| crystal | space group | case | functional | remark | result |
|---|---|---|---|---|---|
| BaGeOF2 | C2/m | - | ML-r2SCAN and r2SCAN+rVV10 | - | high-frequency dielectric constant 3.09 |
| glassy Si59Te22Ga19 | - | - | ML-r2SCAN | a learned potential made the glass | static dielectric constant 16.5 |
| lithium strontium aluminum nitride Li4SrAl2N4 | P2_1/c | - | ML-r2SCAN+rVV10 | - | predicted energy band gap 3.30 eV |
| Ca-doped Al at 800 K | - | - | ML-r2SCAN | - | Gibbs free energy of grain boundary segregation -1.06 eV |
| calcium magnesium neptunium nitride Ca3Mg3NpN6 | P-1 | temperature: 300 K | ML-r2SCAN | - | phonon thermal conductivity of the isotopically pure crystal 6.3 W/m·K |
| gallium chromium niobium oxide Ga2CrNbO6 | R3 | - | ML-r2SCAN+U | without LO-TO splitting | highest-frequency Γ mode without LO–TO splitting 725 cm^-1 |
| Yb2Nb6Ga9Cu4 intermetallic | R3m | - | ML-r2SCAN | - | intraband plasma frequency 1.79 eV |
| ordered Ti0.5Zr0.5N | P4/mmm | - | ML-r2SCAN | - | elastic shear modulus 173 GPa |